formula  symmetry  functional  mean electron mass [m_e]
Tl<sub>5</sub>Cd<sub>2</sub>I<sub>4</sub>Br<sub>5</sub>  I4/mcm  ML-r²SCAN+rVV10  0.54
NaScSnO<sub>4</sub>  I4/mmm  ML-r²SCAN+rVV10  0.43
SrNbPO<sub>6</sub>  P312  ML-r²SCAN  1.08
EuSnH<sub>4</sub>  P4<sub>2</sub>  ML-r²SCAN+rVV10  0.58